Machine-learning estimates, not calculations

crystal & theory & work of separation [J/m²] \\
\hline
I41md NbP(103) on I41md NbAs(101) & estimated r2SCAN+rVV10 & 2.37 \\